Source of all values: a machine-learned model estimating the named method's output, not calculations or measurements. Some random noise has been added.

Entry for Cu(001) deposited over an amount of chlorine equivalent to 1/4 ML on ζ-Fe2N-type Mo2C(111) (remark: this method has passed no lab check, and failed one on pairs that react): ML-predicted r²SCAN+rVV10 work of separation (relaxed separated slabs minus the joined interface, per unit area, with the impurity on its preferred side) = 0.96 J/m^2.
For a film of Co(0001) on X1 oxyorthosilicate-type La2SiO5(100) with hydrogen at an areal density of 14.3 nm^-2 at the interface (remark: this method failed a lab check: a work of adhesion's change between two substrates), we find the ML-predicted r²SCAN+rVV10 relaxed work of separation (impurity left on the energetically preferred surface) to be 0.49 J/m^2.
Density functional theory with ML-predicted r²SCAN+rVV10 puts the work of separation (relaxed, with the impurity staying on whichever surface gives the lower energy) for N-terminated δ-MoN-type MoN(11-20) covered first with sulfur at a coverage of 0.43 ML and then with Co(0001) (remark: this method has passed no lab check, and failed one on pairs that react) at about 0.61 J/m^2.
Within ML-predicted r²SCAN+rVV10, the impurity-modified work of separation for Pb(111) on B-terminated aluminium diboride-type ZrB2(0001) with 2.6e14 boron atoms per square centimetre between them (remark: this method has passed no lab check, and failed one on pairs that react) comes to 1.6 J/m^2.
With ML-predicted DFT (r2SCAN), the work of separation (relaxed separated slabs minus the joined interface, per unit area, with the impurity on its preferred side) for CuAu(101) on Co2Si-type Ni2Si(210) with 4.0 hydrogen atoms per square nanometre between them (remark: not checked against measurements) is 1.9 J/m^2.
The work of separation (relaxed separated slabs minus the joined interface, per unit area, with the impurity on its preferred side) that ML-predicted r²SCAN+rVV10 assigns to TiN(001) bonded to Al-terminated 211 MAX-type Ti2AlC(0001) with hydrogen at 1/3 monolayer coverage in between (remark: this method has passed no lab check, and failed one on pairs that react) is 1.4 J/m^2.
